Values estimated by a neural network for materials that may not exist (not simulated directly).

According to ML-r2SCAN, Pd2ZrIn (space group Fm-3m) has a reflectance (550 nm) of 39 %. At the ML-r2SCAN level, TaNb12Co3 (space group Pmmm) shows a reflectance (550 nm) of 66 %. At the ML-r2SCAN level, GaHf2Au2 (space group Cmcm) shows a reflectance (550 nm) of 52 %. According to ML-r2SCAN, Sc₃AsN (space group Cmcm) has a reflectance (550 nm) of 31 %.